NiAu2O4 in I4/mmm; ML-r2SCAN+U; electron effective mass: 0.81 m₀
amorphous Si–La–O–N (21.5 at.% Si, 17.6 at.% La, 44.5 at.% O and 16.5 at.% N); ML-HSE06 (remark: a learned potential made the glass); predicted E_g including tail states: 4.34 eV
Mg2(O2)F2 in #12; ML-r2SCAN+rVV10; G-modulus: 54 GPa
α-In2Se3 monolayer (octahedral In down) in contact with IrO2 (110); ML-r2SCAN+rVV10; work per unit area to rigidly separate the interface: 0.96 J/m²
LaTe contact on GaSb (100); ML-r2SCAN with HSE06 band edges (remark: this method failed a lab check); electron barrier height: 0.35 eV
SnGe3Te4 in R3m; ML-r2SCAN+rVV10; ΔH_f: -0.08 eV atom⁻¹
amorphous Ti71W10Si10Nb9 oxide; ML-r2SCAN with HSE06's shift (remark: a learned potential made the glass; this method failed a lab check); predicted Tauc band gap: 4.05 eV
Sc4SiTe2S in #10; ML-r2SCAN+rVV10; G-modulus: 52 GPa
Sm2HfMg5V2O14 in #46; ML-r2SCAN; electron effective mass: 8.0 m₀
C5H13N3O4S in P-1; ML-r2SCAN+rVV10; predicted bandgap energy: 3.79 eV
Mg2ZnN2 in I4/mmm; ML-r2SCAN; isotopically pure average lattice thermal conductivity at 300 K (r2SCAN, BTE): 22.6 W m⁻¹ K⁻¹
HfIn2Si3Ir2Rh4 in #123; ML-r2SCAN; bare plasma frequency ω_pl: 4.22 eV